crystal  space group  case  theory  result
CaCrRhO6  P-31c  -  ML-r²SCAN  universal anisotropy 1.15
olivine-type Mg2SnS4  -  Vac_S  ML-r2SCAN, against HSE06's band edges  ionization energy of the deepest defect level, measured from the nearer band edge 1.15 eV